Estimated by a model fitted to DFT

We ran ML-estimated r2SCAN+rVV10 on an In (101)/Mg3Nb6O11 (01-12) stack (remark: this method failed a lab check: work of separation) and found that its work of separation is 1.13 J/m².

We ran ML-estimated r2SCAN+rVV10 on a δ-NbN (100)/BaBr2 (100) stack (remark: this method failed a lab check: work of separation) and found that its work of separation is 0.48 J/m².

We ran ML-estimated r2SCAN+rVV10 on a Ru (0001)/LaSe (100) stack and found that its work of separation is 2.26 J/m².

When Fddd TiGe2(010) on I4/mcm Ta5Ge3(110) is calculated with ML-estimated r2SCAN+rVV10, the work of separation is 3.49 J/m².

When a ZrTe2 (0001)/Y2C (0001) stack is calculated with ML-estimated r2SCAN+rVV10, the work of separation is 1.84 J/m².

When Im-3m W(100) on P6/mmm TaB2(10-11) is calculated with ML-estimated r2SCAN+rVV10, the work of separation is 4.53 J/m².

We ran ML-estimated r2SCAN+rVV10 on a HfSiS (001)/Cs2SnCl6 (100) stack (remark: this method failed a lab check: work of separation) and found that its work of separation is 0.22 J/m².

We ran ML-estimated r2SCAN+rVV10 on a PdAs2 (110)/cubic CdSe (110) stack (remark: this method failed a lab check: work of separation) and found that its work of separation is 0.92 J/m².

We ran ML-estimated r2SCAN+rVV10 on a LaRh (010)/SrSe (100) stack (remark: this method failed a lab check: work of separation) and found that its work of separation is 0.62 J/m².

When a Ti (10-11)/TiO (20-1) stack is calculated with ML-estimated r2SCAN+rVV10, the work of separation is 3.45 J/m².

We ran ML-estimated r2SCAN+rVV10 on a B6P (10-11)/LuTaO4 (010) stack and found that its work of separation is 2 J/m².

We ran ML-estimated r2SCAN+rVV10 on a SrPd2 (100)/Ir2Si (100) stack and found that its work of separation is 2.99 J/m².

We ran ML-estimated r2SCAN+rVV10 on P63/mcm Y5Si3(10-10) on Im-3m Li(100) and found that its work of separation is 1.5 J/m².

We ran ML-estimated r2SCAN+rVV10 on Be(0001) on Al-ended Ti3AlC2(0001) (312 MAX structure) (remark: this method has passed no lab check, and failed one on pairs that react) and found that its work of separation is 2.59 J/m².

We ran ML-estimated r2SCAN+rVV10 on an Ir (001) coating on MoN (0001) (remark: this method has passed no lab check, and failed one on pairs that react) and found that its work of separation is 3.97 J/m².

We ran ML-estimated r2SCAN+rVV10 on a Rh (111) coating on YAlO3 (010) (remark: this method failed a lab check: a work of adhesion's change between two substrates) and found that its work of separation is 2.26 J/m².

We ran ML-estimated r2SCAN+rVV10 on a PrPt2 (100)/Ni3Si (100) stack and found that its work of separation is 3.7 J/m².

We ran ML-estimated r2SCAN+rVV10 on a Mg (10-10)/NaF (100) stack (remark: this method failed a lab check: work of separation) and found that its work of separation is 0.4 J/m².

We ran ML-estimated r2SCAN+rVV10 on a Sb (0001) coating on YAlO3 (010) (remark: this method failed a lab check: a work of adhesion's change between two substrates) and found that its work of separation is 0.89 J/m².

We ran ML-estimated r2SCAN+rVV10 on a RhTe (10-11)/NbRh3 (100) stack and found that its work of separation is 3.42 J/m².

When a Pm (0001)/KPrS2 (10-14) stack is calculated with ML-estimated r2SCAN+rVV10 (remark: this method failed a lab check: work of separation), the work of separation is 1.16 J/m².

We ran ML-estimated r2SCAN+rVV10 on a Co3O4 (110)/YScO3 (001) stack and found that its work of separation is 2.64 J/m².

We ran ML-estimated r2SCAN+rVV10 on a Ta2C (0001)/TiN (100) stack and found that its work of separation is 2.93 J/m².

We ran ML-estimated r2SCAN+rVV10 on R-3 Zn2SiO4(21-31) on F-43m AlSb(111)B and found that its work of separation is 1.47 J/m².

We ran ML-estimated r2SCAN+rVV10 on P63/mmc K3Bi(10-10) on Pnnm RuAs2(010) and found that its work of separation is 0.67 J/m².

When a PaIr3 (110)/RbYS2 (10-14) stack is calculated with ML-estimated r2SCAN+rVV10 (remark: this method failed a lab check: work of separation), the work of separation is 1.85 J/m².

We ran ML-estimated r2SCAN+rVV10 on a BiTi8O7 (010)/AcOBr (001) stack (remark: this method failed a lab check: work of separation) and found that its work of separation is 0.33 J/m².

We ran ML-estimated r2SCAN+rVV10 on an Ir4Si5 (001)/monoclinic Al2O3 (100) stack (remark: this method failed a lab check: work of separation) and found that its work of separation is 0.55 J/m².

We ran ML-estimated r2SCAN+rVV10 on a fcc Co (111)/WSe2 (0001) stack (remark: this method failed a lab check: work of separation) and found that its work of separation is 0.92 J/m².

We ran ML-estimated r2SCAN+rVV10 on a ZrRu (100)/LaZn5 (0001) stack and found that its work of separation is 3.76 J/m².

We ran ML-estimated r2SCAN+rVV10 on a Hf3Si2 (110)/Rh (111) stack and found that its work of separation is 5.45 J/m².

When P63/mmc NiSb(10-10) on C2/c LuNbO4(110) is calculated with ML-estimated r2SCAN+rVV10 (remark: this method failed a lab check: work of separation), the work of separation is 0.48 J/m².